Within ML-r2SCAN, Cu6MgSi6 (P6/mmm) is found to have a hyperbolic window width of 0.000 eV. Within ML-r2SCAN, Ag3Au3Zn2 (Cmcm) is found to have a hyperbolic window width of 0.000 eV. Within ML-r2SCAN+rVV10, InCu2Sb3Pd3Pt (Pm) is found to have a hyperbolic window width of 0.000 eV. Within ML-r2SCAN, CoCrNiRh (Pmmm) is found to have a hyperbolic window width of 0.000 eV. CoGe2Ni3Si6 (P-3m1) was studied in ML-r2SCAN, where its hyperbolic window width equals 0.000 eV. Cr2FeGa (P4/mmm) was studied in ML-r2SCAN, where its hyperbolic window width equals 0.000 eV. Ag5AlZn2 (I4/mmm) was studied in ML-r2SCAN, where its hyperbolic window width equals 0.000 eV. Within ML-r2SCAN+rVV10, Te2Ti (P-3m1) is found to have a hyperbolic window width of 0.001 eV. Al2AuLaNi (P4/nmm) was studied in ML-r2SCAN, where its hyperbolic window width equals 0.000 eV. Ge7La3Ni4 (C2/m) was studied in ML-r2SCAN, where its hyperbolic window width equals 0.000 eV. Within ML-r2SCAN, Pd4Au3Sb2 (C2/m) is found to have a hyperbolic window width of 0.000 eV. Within ML-r2SCAN, KMo3Se3 (P6_3/m) is found to have a hyperbolic window width of 0.471 eV. Within ML-r2SCAN, ScBe3P3 (P63/mcm) is found to have a hyperbolic window width of 0.000 eV. Within ML-r2SCAN, CuPt9Sn2 (P4/mmm) is found to have a hyperbolic window width of 0.000 eV. Ag2BaBi10 (Fmmm) was studied in ML-r2SCAN, where its hyperbolic window width equals 0.000 eV. Ag3FePd20Sb9Y6 (P-4m2) was studied in ML-r2SCAN, where its hyperbolic window width equals 0.000 eV. Ge6Ir10Ni3W2 (P2/m) was studied in ML-r2SCAN, where its hyperbolic window width equals 0.000 eV. Within ML-r2SCAN, Au16Nb33Sn8 (Pnma) is found to have a hyperbolic window width of 0.000 eV. AlLaY (I4/mmm) was studied in ML-r2SCAN, where its hyperbolic window width equals 0.000 eV. Within ML-r2SCAN+rVV10, Au2LaTe2 (P-3m1) is found to have a hyperbolic window width of 0.005 eV. AlCuIn2 (P4/mmm) was studied in ML-r2SCAN, where its hyperbolic window width equals 0.000 eV. Ag2NiRuSn4 (Amm2) was studied in ML-r2SCAN, where its hyperbolic window width equals 0.000 eV. Within ML-r2SCAN, Ba2GaGe (Amm2) is found to have a hyperbolic window width of 0.062 eV. SrCa8LaAl6Ag2 (C2/m) was studied in ML-r2SCAN, where its hyperbolic window width equals 0.000 eV. Within ML-r2SCAN, Sr2La3Cd2FeSn9 (C2/m) is found to have a hyperbolic window width of 0.000 eV. GaMn4Si (Imma) was studied in ML-r2SCAN, where its hyperbolic window width equals 0.000 eV. Within ML-r2SCAN, Pd5Zn2 (C2/c) is found to have a hyperbolic window width of 0.000 eV. MnTa5W4 (P4/mmm) was studied in ML-r2SCAN, where its hyperbolic window width equals 0.000 eV. P12Ru19Sm5 (P-62m) was studied in ML-r2SCAN, where its hyperbolic window width equals 0.000 eV. B3MgV (Cmcm) was studied in ML-r2SCAN, where its hyperbolic window width equals 0.002 eV. Br7In2K3 (I4/mmm) was studied in ML-r2SCAN+rVV10, where its hyperbolic window width equals 0.630 eV. Within ML-r2SCAN, Co2IrNi2Pd2 (C2/m) is found to have a hyperbolic window width of 0.000 eV.